I-42m Cu2ZnGeS4(001) on Pnma GeS(100) by ML-r2SCAN+rVV10 (remark: this method failed a lab check) -> work of separation 0.58 J/m2
AlAs(111)A deposited on tetragonal BaTiO3(110) by ML-r2SCAN+rVV10 (remark: this method failed a lab check) -> work of separation 1.61 J/m2
KO(010) deposited on BaSnO3(100) by ML-r2SCAN+rVV10 (remark: this method failed a lab check) -> work of separation 1.49 J/m2
Pm-3n Nb3Ge(100) on Fd-3m Ge(111) by ML-r2SCAN+rVV10 (remark: this method failed a lab check) -> work of separation 3.05 J/m2
CaSb2O6(10-11) deposited on CoSi2(110) by ML-r2SCAN+rVV10 (remark: this method failed a lab check) -> work of separation 2.03 J/m2
TiN(100) deposited on HfO2(001) (Pbca), lattice match 3 by ML-r2SCAN+rVV10 (remark: this method failed a lab check) -> work of separation 1.78 J/m2
ZrRh3(110) deposited on PtGe2(101), lattice match 2 by ML-r2SCAN+rVV10 (remark: this method failed a lab check) -> work of separation 3.82 J/m2
BiGaO3(001) deposited on GaAs(100), lattice match 2 by ML-r2SCAN+rVV10 (remark: this method failed a lab check) -> work of separation 1.07 J/m2
R-3m BaSiF6(10-10) on Cmc21 Cs2S3(110) by ML-r2SCAN+rVV10 (remark: this method failed a lab check) -> work of separation 0.31 J/m2
Bi2O2Se(103) deposited on TlInS2(0001) by ML-r2SCAN+rVV10 (remark: this method failed a lab check) -> work of separation 0.39 J/m2
MoP(10-11) deposited on Cu2CdSiS4(010) by ML-r2SCAN+rVV10 (remark: this method failed a lab check) -> work of separation 1.36 J/m2
RuO2(100) deposited on CsH(100) by ML-r2SCAN+rVV10 (remark: this method failed a lab check) -> work of separation 0.56 J/m2
Mg3BN3(10-12) deposited on Cu(111) by ML-r2SCAN+rVV10 (remark: this method failed a lab check) -> work of separation 1.86 J/m2
Mg2Sn(111) deposited on hexagonal GaN(0001)A by ML-r2SCAN+rVV10 (remark: this method failed a lab check) -> work of separation 2.09 J/m2
F-43m InP(110) on P63/mmc Tb(10-10) by ML-r2SCAN+rVV10 (remark: this method failed a lab check) -> work of separation 2.67 J/m2
SnS(100) deposited on SnO(001) by ML-r2SCAN+rVV10 (remark: this method failed a lab check) -> work of separation 0.31 J/m2
Cu(100) deposited on AlGa3N4(010) [wurtzite (11-20)] by ML-r2SCAN+rVV10 (remark: this method failed a lab check) -> work of separation 1.87 J/m2
Fm-3m Yb(110) on P21/m ZrS3(001) by ML-r2SCAN+rVV10 (remark: this method failed a lab check) -> work of separation 2.72 J/m2
BP(100) deposited on BaAgP(10-12) by ML-r2SCAN+rVV10 (remark: this method failed a lab check) -> work of separation 1.92 J/m2
ZnSiN2(010) deposited on TaAs2(20-1) by ML-r2SCAN+rVV10 (remark: this method failed a lab check) -> work of separation 1.42 J/m2
SrF2(111) deposited on Ag3AsS3(11-20) by ML-r2SCAN+rVV10 (remark: this method failed a lab check) -> work of separation 0.35 J/m2
P63mc GaN(10-10) on P63/mmc BN(0001) by ML-r2SCAN+rVV10 (remark: this method failed a lab check) -> work of separation 0.39 J/m2
NdSe(100) deposited on K2O(111) by ML-r2SCAN+rVV10 (remark: this method failed a lab check) -> work of separation 0.27 J/m2
Li3Sb(110) deposited on BaSnO3(100) by ML-r2SCAN+rVV10 (remark: this method failed a lab check) -> work of separation 1.71 J/m2
Sr2Sn(001) deposited on LiZnN(110) by ML-r2SCAN+rVV10 (remark: this method failed a lab check) -> work of separation 1.08 J/m2
I-42d CdGeAs2(100) on R-3m LiCoO2(10-14) by ML-r2SCAN+rVV10 (remark: this method failed a lab check) -> work of separation 0.92 J/m2
V3Sn(100) deposited on Nb3Te(100), lattice match 3 by ML-r2SCAN+rVV10 (remark: this method failed a lab check) -> work of separation 4.06 J/m2
Rb2S(111) deposited on AlSb(110) by ML-r2SCAN+rVV10 (remark: this method failed a lab check) -> work of separation 0.19 J/m2
AlB2(0001) deposited on TaN(10-10) (P-6m2) by ML-r2SCAN+rVV10 (remark: this method failed a lab check) -> work of separation 2.19 J/m2
I4/mmm VNi3(112) on Pnma LaYO3(001), fit 4 by ML-r2SCAN+rVV10 (remark: this method failed a lab check) -> work of separation 2.27 J/m2
Mo(110) deposited on NbO(100) by ML-r2SCAN+rVV10 (remark: this method failed a lab check) -> work of separation 4.37 J/m2
orthorhombic SrZrO3(010) deposited on Bi2TeO6(010) by ML-r2SCAN+rVV10 (remark: this method failed a lab check) -> work of separation 1.91 J/m2